These calculated values have been blurred a little, so none is exact

approximate HSE06 predicts that a defect pair of Cu in an interstitial position and substitutional S on the O site in monoclinic HfO$_2$ (space group P2$_1$/c) (remark: a level of S_O–Cu_i may be missing) has a binding energy E$_b$ for neutral defects (energy released on pairing) of 0.91 eV. approximate HSE06 predicts that a defect pair of substitutional Al on the Y site and substitutional Al on the Y site in cubic Y$_2$O$_3$ has a binding energy E$_b$ for $\mathrm{Al_{Y}}^{×}$ + $\mathrm{Al_{Y}}^{×}$ ⇌ ($\mathrm{Al_{Y}}$-$\mathrm{Al_{Y}}$)$^{×}$ (energy released on pairing) of 0.34 eV. approximate HSE06 gives N on O's site next to Si on Ga's site in β-Ga2O3 (space group C2/m) (remark: N_O–Si_Ga(+5) is lower with its parts further apart; N_O–Si_Ga(+5) has rearranged away from the named sites; the host may rearrange around N_O–Si_Ga(+5); N_O–Si_Ga(+5) may not be converged) a binding energy E$_b$ for $\mathrm{N_{O}}^{••••}$ + $\mathrm{Si_{Ga}}^{•}$ ⇌ ($\mathrm{N_{O}}$-$\mathrm{Si_{Ga}}$)$^{•••••}$ (energy released on pairing) of -1.5 eV. approximate HSE06 predicts that Y on Ca's site next to a vacancy of F in CaF2 (space group Fm-3m) has a binding energy E$_b$ for neutral defects (energy released on pairing) of 0.71 eV.